Estimates for ideal, clean interfaces

Pnma IrGe(001) on R-3m CdCN2(11-20); ML-r²SCAN+rVV10 (remark: this method failed a lab check: work of separation); ideal work of separation 1.14 J/m²
Hf<sub>2</sub>S(10-12) [P6<sub>3</sub>/mmc]/MgAu(100) [Pm-3m] stack; ML-r²SCAN+rVV10; ideal work of separation 3.25 J/m²
Pm-3m VIr3(100) on Pm-3m YPt3(100); ML-r²SCAN+rVV10; ideal work of separation 5.62 J/m²
La(111) coating on Pd-terminated delafossite-structured PdCoO<sub>2</sub>(0001); ML-r²SCAN+rVV10 (remark: this method has passed no lab check, and failed one on pairs that react); ideal work of separation 4.56 J/m²
F-43m AlP(100) on Pnma Sr2Si(001); ML-r²SCAN+rVV10; ideal work of separation 1.62 J/m²
Cr<sub>3</sub>C(001) [Pnma]/ZrSiSe(001) [P4/nmm] stack; ML-r²SCAN+rVV10; ideal work of separation 2.25 J/m²
RuO<sub>2</sub>(100) [P4<sub>2</sub>/mnm]/Nb<sub>2</sub>B<sub>3</sub>(111) [Cmcm] stack; ML-r²SCAN+rVV10; ideal work of separation 3.38 J/m²
P63/mmc Ta3AlC2(0001) on Fm-3m Pt(100); ML-r²SCAN+rVV10; ideal work of separation 6.71 J/m²